Compound & Functional & Remark & Estimated Tauc bandgap E_g [eV] \\
\hline
a-Ge-B-O (cation ratio Ge:B = 66:34) & ML-r2SCAN with HSE06's shift & a learned potential made the glass; this method failed a lab check & 5.50 \\
amorphous niobium-tellurium-sulfur (17 at.% Nb, 18 at.% Te and 65 at.% S) & ML-r2SCAN with HSE06's shift & a learned potential made the glass; this method failed a lab check & 1.15 \\
amorphous In94Ca6 oxide & ML-r2SCAN with HSE06's shift & a learned potential made the glass; this method failed a lab check & 2.00 \\
amorphous In21Te79 & ML-r2SCAN with HSE06's shift & a learned potential made the glass; this method failed a lab check & 0.73 \\